Surrogate-model predictions for known or invented materials

Within ML-DFT (r2SCAN), cubic Ga2MgRu in Fm-3m is found to have a Re(ε) at 633 nm of -1. Within ML-DFT (r2SCAN), trigonal Ba3Mg27RhTb9 in P-3m1 is found to have a cohesion energy of 2.5 eV per atom.